Surrogate-model predictions

Within surrogate HSE06, tungsten substituting for hafnium paired with a V_Hf vacancy in HfZrO4 [Pc] (an ordered alloy) (remark: shallow levels aren't counted) is found to have a transition level above valence band (-5/-7) of 5.46 eV.

Diffusion of Si-site vanadium via Si vacancies in silicon (Si) (q=-1) was studied in surrogate DFT-HSE06, where its migration barrier equals 1.84 eV.

Within ML-estimated HSE06, the Ca-on-Y substitution with W substituting for Y as its nearest neighbour in bixbyite Y2O3 is found to have a pair binding energy at total charge +2 of 0.98 eV.

Within ML-HSE06, the Cl-on-Te substitution immediately neighbouring the C-on-Zn substitution in ZnTe [F-43m] (remark: shallow levels aren't counted) is found to have a +1/-1 thermodynamic level below the CBM of 0.74 eV.

The nearest-neighbour configuration of a single Br atom replacing O and one H atom in an interstitial position in polar orthorhombic HfO2 was studied in ML-predicted HSE06, where its complex binding energy, Br_O(-1) + H_i(-1) → Br_O–H_i(-2) equals 0.52 eV.

Within surrogate r2SCAN, interstitial Pt atoms with charge +2 in rutile GeO2 is found to have a hopping barrier for long-range diffusion of 1.27 eV.

The C_O-Y_Hf pair in hafnon, HfSiO4 was studied in ML-estimated HSE06, where its binding energy of the complex formed via C_O(+2) + Y_Hf(-1) → C_O–Y_Hf(+1) equals 0.96 eV.

Mg on Zn's site next to Zr on Zn's site in wurtzite ZnO was studied in ML-estimated HSE06, where its binding energy for Mg_Zn(0) + Zr_Zn(+2) → Mg_Zn–Zr_Zn(+2) equals 0.02 eV.

Within ML-estimated r2SCAN, Si migration by the interstitial mechanism in CdTe [F-43m] (zinc-blende, charge +1) is found to have a migration barrier of 0.59 eV.

Ba at a site normally held by Ga and the Cl_i defect on neighbouring sites in wurtzite GaN was studied in estimated HSE06, where its reaction energy gain for Ba_Ga(0) + Cl_i(+1) → Ba_Ga–Cl_i(+1) equals 0.79 eV.

Re on In's site next to Se on O's site in bixbyite In2O3 was studied in ML-estimated HSE06, where its E_B (neutral) equals 0.52 eV.

Within estimated r2SCAN, diffusing F interstitials, q = +1 in SiO2 (α-quartz) is found to have a migration enthalpy of 1.22 eV.